Neural-network predictions for real and hypothetical materials (not simulated directly):

With ML-r²SCAN+U, we obtain for Fe3RuO6 (R3) a valence-band separation E_v1 − E_v2 within the VBM spin channel of 0.084 eV.